Predictions of a model fitted to DFT for materials that may not exist (not simulated directly)

With ML-r2SCAN meta-GGA, we obtain for a neutral Ca vacancy in Ca2As7O16 (R-3) (Ca-rich) an E_f of 9.76 eV.
With ML-r2SCAN with HSE06 band edges, we obtain for Zr2Si on CdZnTe2(001) (remark: this method failed a lab check) a barrier height ΦBn of 0.74 eV.
Calculations on AgGaPr (P63/mmc) with ML-r2SCAN meta-GGA yield an elastic shear modulus of 27.5 GPa.
With ML-HSE06 hybrid DFT, we obtain for Zr5ScFe5Sb4 (P-43m) a predicted energy gap of 0.00 eV.
With ML-HSE06 hybrid DFT, we obtain for N3Nb14O15Ru (R3m) a predicted energy gap of 0.00 eV.
Calculations on Mg on Al's site in GaAl2As3 (Cc) with ML-HSE06 hybrid DFT (remark: further charges may be stable) yield a (-/0) defect level above the top of the valence band of 0.02 eV.
With an ML model of a learned potential, we obtain for amorphous Al48Ta32Sb20 oxide a mass density (ρ) of 4.91 g/cm^3.
With ML-r2SCAN meta-GGA, we obtain for KY3Nb3F21 (P42/mmc) (remark: without LO-TO splitting) a highest phonon wavenumber at q = 0 (without LO–TO splitting) of 650 cm⁻¹.
With ML-r2SCAN meta-GGA, we obtain for the interface between crystalline MoTa and a-ZrO2, interfacial oxygen 2 nm⁻² (remark: a learned potential made the glass) a work of adhesion Wad for rigid separation of 3.20 J m-2.
With ML-r2SCAN meta-GGA, we obtain for ScZn7In2P2 (I4/mmm) a predicted energy gap of 0.00 eV.
With ML-r2SCAN meta-GGA, we obtain for Si-Y-La-O-N glass (cation ratio Si:Y:La = 44:36:20, N/(N+O) = 0.17) (remark: a learned potential made the glass) a predicted bandgap with tail states of 3.57 eV.
With ML-r2SCAN meta-GGA, we obtain for (Mg,Mo)Ox-inserted amorphous SiO2/HfO2 (inserted cations: 75% Mg, 25% Mo) (remark: a learned potential made the glass; this method failed a lab check; the HfO2 is largely crystalline) a threshold voltage shift of -0.279 V.
Calculations on Ba2H5Ni (Pm) with ML-r2SCAN meta-GGA yield a static k value of 14.8.
With an ML model of a learned potential, we obtain for amorphous Se52S48 a mass density (ρ) of 3.10 g/cm^3.
Calculations on the (1 1 0) MnRhSn surface (F-43m) with ML-r2SCAN meta-GGA yield a surface energy per unit area of 1.26 J m-2.
Calculations on AuCu7Ir8Ni8 (P63/mmc) with ML-r2SCAN meta-GGA yield a ρ(300 K) of 27.1 uOhm cm.
With ML-r2SCAN meta-GGA, we obtain for the (0001) β-BO7PZn3 surface an ionization potential (IP) of 6.86 eV.
Calculations on a Pd2Si(10-10) contact to Cu2CdSiTe4(001) with ML-r2SCAN+rVV10 with HSE06 band edges (remark: this method failed a lab check) yield a barrier height ΦBn of 0.51 eV.
With ML-r2SCANh, we obtain for SrTe2O6 (Cmcm) a static k value of 27.5.
With ML-r2SCAN+rVV10, we obtain for Mg(0001)/SrMoO3(110) (remark: this method failed a lab check) a work of interfacial separation per unit area of 1.51 J m-2.
Calculations on GaKMg2Se4 (I-42m) (temperature: 300) with ML-r2SCAN meta-GGA yield an isotropic average of the lattice thermal conductivity tensor at room temperature without isotopic disorder (phonon Boltzmann equation, r2SCAN meta-GGA) of 2.80 W/(m K).
Calculations on Ba2CaF6 (P4/n) with ML-r2SCAN meta-GGA yield a bulk modulus K of 64 GPa.
With ML-r2SCAN with hybrid band edges, we obtain for a-Be0.6Ti0.4O1.4 deposited on GaN (remark: a learned potential made the glass; this method failed a lab check) a CBO (Be0.6Ti0.4O1.4 relative to GaN) of 1.05 eV.
With ML-r2SCAN+rVV10 with HSE06 band edges, we obtain for the Sr vacancy in AsLiSr (P-6m2) (in the growth that favours it most) (remark: further charges may be stable) a defect formation energy with EF halfway between the VBM and CBM of 2.03 eV.